Surrogate-model predictions

| crystal | symmetry | system | method | remark | result |
|---|---|---|---|---|---|
| wurtzite GaN | - | As in place of one N atom paired with P substituting for Ga | ML-HSE06 | shallow levels aren't counted | ε(+2/0) above the valence band maximum 2.7 eV |
| 3C-SiC | - | diffusing Co interstitials with charge +1 | estimated r2SCAN | - | migration barrier 2.77 eV |
| polar orthorhombic HfO2 | - | Y_int in the +3 charge state | estimated HSE06 | - | activation energy for migration 2.57 eV |
| monoclinic ZrO2 | - | complex of P substituting for O and an O_i interstitial | estimated HSE06 | shallow levels aren't counted | +3/+1 charge-state transition energy above the VBM 2.86 eV |
| HfZrO4 | Pc | Ti-on-Hf substitution immediately neighbouring a single Cu atom replacing Zr, an ordered alloy | ML-HSE06 | - | binding energy (positive if they attract) (Cu_Zr(-3) + Ti_Hf(-2) → Cu_Zr–Ti_Hf(-5)) -0.64 eV |
| quartz (SiO2) | P3221 | iron substituting for silicon next to sulfur at an oxygen site | estimated HSE06 | - | complex binding energy for total charge 0 1.8 eV |
| silicon | - | Sr_Si–V_Si pair [+2] | ML-predicted HSE06 | - | migration enthalpy 2.64 eV |
| α-Al2O3 | R-3c | nearest-neighbor pair of Ta substituting for Al and a C atom occupying an Al site | ML-estimated HSE06 | shallow levels aren't counted | thermodynamic -2/-3 level above the valence band 6.23 eV |
| hexagonal La2O3 | - | complex of a Ti_La substitution and a Zr atom occupying a La site | ML-estimated HSE06 | - | binding energy of the complex formed via Ti_La(0) + Zr_La(+1) → Ti_La–Zr_La(+1) 0.21 eV |
| bixbyite In2O3 | Ia-3 | single Fe interstitial in the first coordination shell of W substituting for In | ML-predicted HSE06 | shallow levels aren't counted | transition level for +4/+3 relative to the VBM 1.24 eV |
| rock-salt MgO | - | F on O's site next to Zr on Mg's site | surrogate HSE06 | - | binding energy of the pair in charge state +1 0.36 eV |
| TiO2 | - | interstitial Br atoms [+3], anatase | estimated r2SCAN | - | diffusion barrier 1.49 eV |
| bulk 2H-MoS2 | - | Al_Mo-H_i complex | ML-HSE06 | - | fixed-charge binding energy (q = 0) 0.84 eV |
| 2H-AlN | - | As_N-V_N pair | ML-estimated HSE06 | - | pair binding energy at total charge +2 0.45 eV |